Estimates from a network trained on simulations for real and hypothetical materials:

compound	space group	case	functional	remark	result
TaBaAsO6	P312, no. 149	-	ML-DFT (r2SCAN)	-	m_h 2.87 mₑ
VRh/Si(111) metal-semiconductor junction	-	-	ML-DFT (r2SCAN)	-	γ_int -0.83 J m⁻²
AlZnTa	P1, no. 1	-	ML-PBEsol with spin–orbit coupling	-	ρ(300 K) 33.8 μΩ cm
ZnMg2N2	I4/mmm, no. 139	(001)-oriented surface	ML-DFT (r2SCAN)	-	ionization potential (IP) 3.39 eV
Sn3InV2	Cmmm, no. 65	-	ML-DFT (r2SCAN)	-	estimated band gap E_g 0.00 eV
bilayer Cl2Se2O	-	-	ML-r²SCAN+rVV10	this method failed a lab check	separation energy per unit area 0.234 J m⁻²
BaCu6As2	P4/mmm	(001) surface	ML-RPBE	-	adsorption energy of atomic nitrogen at the GGA-RPBE level 1.49 eV
monolayer SnSe2 on Sn(101)	-	-	ML-r²SCAN+rVV10	-	unrelaxed separation energy per unit area 0.87 J m⁻²
HfNi2Si2/Ge(111) metal-semiconductor junction	-	-	ML-r²SCAN with HSE06 band edges	this method failed a lab check	E_c − E_F at the interface 0.61 eV
CuZnHf3Ca2N4	I-4, no. 82	-	ML-hybrid DFT (HSE06)	-	estimated band gap E_g 0.00 eV
Al10Mn2Tb	Cmcm, no. 63	-	ML-DFT (r2SCAN)	-	plasma frequency ω_p 2.21 eV
Sn2Ni5Ti	P42/mmc, no. 131	-	ML-DFT (r2SCAN)	-	bulk elastic modulus 173 GPa